Machine-learning estimates, not calculations

| formula | symmetry | system | method | remark | result |
|---|---|---|---|---|---|
| alpha-Al2O3 | R-3c | N on O's site next to Sc on Al's site | ML-estimated HSE06 | - | binding energy (positive if they attract) (N_O(-1) + Sc_Al(0) → N_O–Sc_Al(-1)) -0.04 eV |
| m-zirconia | - | Zr vacancy defect paired with Ga on the Zr site (Vac_Zr–Ga_Zr) | ML-predicted HSE06 | - | binding energy (positive if they attract) (Ga_Zr(0) + v_Zr(0) → Ga_Zr–v_Zr(0)) 1.01 eV |
| polar orthorhombic hafnium oxide | Pca2₁, #29 | O self-interstitial paired with Lu on the Hf site (Oᵢ–Lu_Hf) | ML-HSE06 | shallow levels aren't counted | transition level below conduction band (+1/-1) 4.92 eV |
| zinc-blende indium phosphide | F4̄3m, #216 | P vacancy defect paired with F on the P site (Vac_P–F_P) | ML-estimated HSE06 | shallow levels aren't counted | transition level above valence band (0/-1) 1.23 eV |
| rutile (titanium dioxide) | - | F in an interstitial position paired with C on the Ti site (Fᵢ–C_Ti) | surrogate HSE06 | - | binding energy (positive if they attract) (between neutral defects) 0.69 eV |
| B4 zinc oxide | - | Ni in an interstitial position paired with As on the Zn site (Niᵢ–As_Zn) | ML-HSE06 | shallow levels aren't counted | transition level above valence band (+3/+2) 0.97 eV |
| diamond cubic silicon | - | Ni in an interstitial position paired with substitutional Pt (Niᵢ–Pt_Si) | ML-estimated HSE06 | - | binding energy (positive if they attract) (between neutral defects) 0.53 eV |
| 4H-silicon carbide | - | N in an interstitial position paired with Mg on the Si site (Nᵢ–Mg_Si) | ML-predicted HSE06 | shallow levels aren't counted | transition level above valence band (0/-1) 1.27 eV |
| zircon-type ZrSiO₄ | - | Sn on the Si site paired with C on the Si site (Sn_Si–C_Si) | estimated HSE06 | shallow levels aren't counted | transition level above valence band (0/-2) 5.49 eV |
| cubic zinc selenide | - | H in an interstitial position paired with As on the Se site (Hᵢ–As_Se) | ML-HSE06 | - | binding energy (positive if they attract) (Fermi level at the conduction band's bottom) -0.12 eV |
| AlN | P63mc | P migration by the interstitial mechanism, wurtzite, charge +3 | ML-estimated r²SCAN | - | migration barrier 1.56 eV |
| alpha-quartz SiO2 | P3221 | Cu on Si's site next to F on O's site | estimated HSE06 | - | binding energy (positive if they attract) (Cu_Si(-2) + F_O(+1) → Cu_Si–F_O(-1)) 4.13 eV |